Surrogate-model predictions

Rh$_{2}$P(110) [Fm$\bar{3}$m] on top of V$_{3}$Si(110) [Pm$\bar{3}$n] | estimated r²SCAN+rVV10 | work of separation: 4.6 J m-2
Lu2Sn2O7 (110)/Rb2PtCl6 (110) junction | estimated r²SCAN+rVV10 | work of separation: 0.4 J m-2
PtGe$_{2}$(110) [Pnnm] on top of WC(10$\bar{1}$0) [P$\bar{6}$m2] | estimated r²SCAN+rVV10 | work of separation: 2.41 J m-2
Pnma HfSi(210) on Pm-3m HoTl(100) | estimated r²SCAN+rVV10 | work of separation: 2.68 J m-2